According to ML-r²SCAN+rVV10, the (100) facet of tetragonal AgGeMgS4Tl (space group I-4, tetragonal) has an IP of 6.05 eV.
At the ML-r²SCAN+rVV10 level, the (100) surface of Ag2HgGeTe2S2 (space group C2) shows an IP of 5.07 eV.
According to ML-r²SCAN+rVV10, the (010) facet of orthorhombic CH3N2ORb (space group Pbca, orthorhombic) has an IP of 4.81 eV.
According to ML-r²SCAN, the (0001) facet of rhombohedral O12TeTl6 (space group R-3, rhombohedral) has an IP of 7.07 eV.
According to ML-r²SCAN, the (110) facet of cubic F6GaK2Na (space group Fm-3m, cubic) has an IP of 8.15 eV.
At the ML-r²SCAN level, the (20-1) facet of monoclinic ordered W0.875Mo0.125Si2O6 (space group C2, monoclinic) shows an IP of 5.33 eV.
According to ML-r²SCAN, the (11-23) surface of MgPaUO6 (space group P-31c) has an IP of 4.49 eV.
At the ML-r²SCAN level, the (10-14) facet of rhombohedral Cl6MgNa4 (space group R-3c, rhombohedral) shows an IP of 6.90 eV.
According to ML-r²SCAN, the (101) facet of monoclinic AuHgISe (space group P2_1/m, monoclinic) has an IP of 6.02 eV.
According to ML-r²SCAN, the (110) facet of cubic BaCaO6SeSr (space group F-43m, cubic) has an IP of 5.54 eV.
According to ML-r²SCAN, the (021) facet of monoclinic O5SSi (space group C2/c, monoclinic) has an IP of 9.23 eV.
According to ML-r²SCAN+rVV10, the (0001) facet of trigonal AlClSe (space group P-3m1, trigonal) has an IP of 7.19 eV.